triclinic lutetium magnesium selenide (Lu2MgSe4) in P-1 / ML-r²SCAN / electronic permittivity by r2SCAN: 6.29
(SnO2)0.767(Bi2O3)0.089(WO3)0.122(B2O3)0.022 glass / ML-r2SCAN with HSE06's shift (remark: a learned potential made the glass; this method failed a lab check) / estimated Tauc gap: 3.21 eV
Ca on AlGaN2(10-10) / ML-r2SCAN with HSE06 band edges (remark: this method failed a lab check) / electron barrier: 1.99 eV
rhombohedral La2OTeF2 in R-3m / ML-r²SCAN / bulk modulus: 87 GPa
trigonal Pt8V15Zn9 intermetallic in P3m1, (0001) slab / ML-RPBE / adsorption energy of O by RPBE: 1.02 eV
tetragonal SrBe2Te9O24 in P4_2/m / ML-r2SCAN+rVV10 / hole mass: 2.42 m_e
tetragonal NbP(103) on zircon-type HfSiO4(101) / ML-r2SCAN+rVV10 with HSE06 band edges (remark: this method failed a lab check) / electron barrier: 4.35 eV
trigonal Si3N4(10-10) on a cubic InP(110) substrate / ML-r2SCAN+rVV10 (remark: this method failed a lab check) / work of separation: 1.56 J/m²